Calculated results with some random noise added

Mn(Zr) diffusing via V(Zr) in ZrN (rock-salt) was studied in approximate r2SCAN (remark: The lowest form has the vacancy as far from the guest as the definition allows, so they may repel, and be kept together only by the definition), where its migration energy (in all three dimensions) equals 3.88 eV.
C_O bound to a nearest-neighbour O vacancy, q = -2 in GeO2 (space group P3121) (α-quartz) was studied in approximate HSE06, where its long-range migration barrier (along [0 0 1]) equals 3.33 eV.
Cl_i in charge state -1 in Y3Al5O12 (garnet) was studied in approximate HSE06 (remark: In r2SCAN a form with the displaced host atom further from the guest, or the host further rearranged, lies up to 0.7 eV below the lowest compact form), where its activation energy for migration (along [1 -1 1]) equals 0.94 eV.
The interstitial H atom, q = +1 in TiO2 (space group P42/mnm) (rutile) was studied in approximate r2SCAN (remark: The test that the top is a first-order saddle didn't settle), where its migration enthalpy (along [0 0 1]) equals 0.76 eV.
The -1 state of interstitially diffusing Br in SnO (tetragonal) was studied in approximate HSE06 (remark: The lowest form's or the saddle's largest moves, in the smaller cell and then in HSE06, add up to over 0.8 Å, so HSE06's value is less sure), where its migration barrier (within the (0 0 1) plane) equals 0.78 eV.
Within approximate r2SCAN, Pt on interstitial sites in charge state 0 in Si3N4 (space group P63/m) (β-phase) is found to have a migration energy (along [0 0 1]) of 0.27 eV.
Migration of interstitial lanthanum in HfO2 (space group P21/c) (monoclinic, charge +3) was studied in approximate HSE06 (remark: In r2SCAN a form with the displaced host atom further from the guest, or the host further rearranged, lies up to 0.1 eV below the lowest compact form), where its hopping barrier for long-range diffusion (along [1 1 0]) equals 2.23 eV.
Within approximate r2SCAN, interstitial Ag in the +1 charge state in SiC (space group P63mc) (4H) is found to have a migration barrier (within the (0 0 1) plane) of 0.3 eV.